Estimated by a model fitted to DFT

| crystal | method | work of separation W_sep [J/m2] |
|---|---|---|
| F-43m InSb(100) on Fm-3m AgBr(100) | ML-predicted r2SCAN+rVV10 | 0.6 |
| orthorhombic CaCl2 (100)/cubic CdSe (100) stack | ML-predicted r2SCAN+rVV10 | 0.4 |